Estimated by a model fitted to DFT

zircon-type hafnium(IV) silicate, defect pair of a substitutional Ga impurity at the Si site and a substitutional N impurity at the O site (GaSi–NO) / ML-HSE / binding energy of the complex (isolated defects minus complex) for (Ga_Si–N_O)^{×} from Ga_Si′ + N_O^{•} 1.01 eV
3C-carborundum in F-43m, No. 216, defect pair of a substitutional Mg impurity at the C site and a substitutional Pt impurity at the Si site (MgC–PtSi) / ML-HSE / binding energy of the complex (isolated defects minus complex) for (Mg_C–Pt_Si)^{••} from Mg_C^{••} + Pt_Si^{×} 2.31 eV
wurtzite aluminium nitride, defect pair of a substitutional Li impurity at the Al site and a substitutional Te impurity at the N site (LiAl–TeN) / ML-predicted HSE / binding energy of the complex (isolated defects minus complex) for (Li_Al–Te_N)^{••••} from Li_Al^{•} + Te_N^{•••} 4.92 eV
cubic boron monoarsenide, defect pair of an As vacancy and the Co interstitial (V_As–Co_i) / ML-HSE / binding energy of the complex (isolated defects minus complex) for E_F at midgap 2.1 eV
sinoite (disilicon dinitride oxide), defect pair of a substitutional Ca impurity at the Si site and a substitutional Ti impurity at the Si site (CaSi–TiSi) / ML-estimated HSE / binding energy of the complex (isolated defects minus complex) for (Ca_Si–Ti_Si)^{•} from Ca_Si^{•} + Ti_Si^{×} 0.63 eV
hexagonal La2O3 in P-3m1, Si on La's site next to interstitial Co / surrogate HSE / binding energy of the complex (isolated defects minus complex) for E_F at midgap 0.61 eV
monoclinic hafnium(IV) oxide, defect pair of a substitutional Mn impurity at the Hf site and an O self-interstitial (Mn_Hf–O_i) / surrogate HSE / binding energy of the complex (isolated defects minus complex) for (Mn_Hf–O_i)′′′′ from Mn_Hf′′ + O_i′′ -0.55 eV
wurtzite gallium mononitride in P63mc, No. 186, defect pair of a N self-interstitial and the Ni interstitial (N_i–Ni_i) / ML-HSE / binding energy of the complex (isolated defects minus complex) for E_F at the CBM 0.97 eV
C-type yttrium sesquioxide, defect pair of a substitutional C impurity at the Y site and a substitutional Mo impurity at the Y site (CY–MoY) / ML-predicted HSE / binding energy of the complex (isolated defects minus complex) for neutral pair from neutral constituents 1.93 eV
diamond cubic elemental silicon in Fd-3m, No. 227, defect pair of the Cu interstitial and the Cu interstitial (Cu_i–Cu_i) / ML-estimated HSE / binding energy of the complex (isolated defects minus complex) for (Cu_i–Cu_i)^{•} from Cu_i^{×} + Cu_i^{•} 0.27 eV
anatase titanium(IV) oxide, defect pair of a substitutional Sr impurity at the Ti site and the F interstitial (Sr_Ti–F_i) / surrogate HSE / binding energy of the complex (isolated defects minus complex) for (Sr_Ti–F_i)^{•} from Sr_Ti^{•} + F_i^{×} 1.1 eV
cubic aluminium arsenide, defect pair of an As self-interstitial and the Na interstitial (As_i–Na_i) / ML-predicted HSE / binding energy of the complex (isolated defects minus complex) for E_F at the CBM 0.83 eV
tetragonal ZrSiO4 (zirconium(IV) silicate) in I41/amd, No. 141, defect pair of a substitutional Fe impurity at the Zr site and a substitutional Li impurity at the Zr site (FeZr–LiZr) / estimated HSE / binding energy of the complex (isolated defects minus complex) for (Fe_Zr–Li_Zr)^{•} from Fe_Zr^{•} + Li_Zr^{×} 0.46 eV
corundum (aluminum(III) oxide), defect pair of a substitutional Sn impurity at the Al site and a substitutional Ti impurity at the Al site (SnAl–TiAl) / ML-predicted HSE / binding energy of the complex (isolated defects minus complex) for (Sn_Al–Ti_Al)^{×} from Sn_Al^{×} + Ti_Al^{×} 0.56 eV
rhombohedral LaAlO3 in R-3c, K on La's site next to Mn on Al's site / ML-predicted HSE / binding energy of the complex (isolated defects minus complex) for (K_La–Mn_Al)^{•} from K_La′ + Mn_Al^{••} 0.79 eV
cubic C (carbon) in Fd-3m, No. 227, defect pair of the N interstitial and the N interstitial (N_i–N_i) / ML-predicted HSE / binding energy of the complex (isolated defects minus complex) for (N_i–N_i)^{••} from N_i^{•} + N_i^{•} 2.56 eV